Table 1. Selected properties of Na0.9In0.9Sn0.1Se2. ML-estimated energy gap: 2.50 electron volts
What's the ML-estimated band gap energy of Ga0.3In1.7Se3? It's 2.01 eV.
The ML-estimated bandgap of Cs2MoF6 is 2.65 electron volts.
Quick answer: ZrNF has a room-temperature ML-estimated band gap energy of 2.8 eV.
In Rb3YBr6, ML-estimated band gap is 5.3 eV.
Answer: the room-temperature ML-estimated bandgap of RbHgAsSe3 is 1.31 electron-volts.
Exercise 4. Use the fact that the ML-estimated band gap of DyAgP4O12 is 6.25 electronvolts.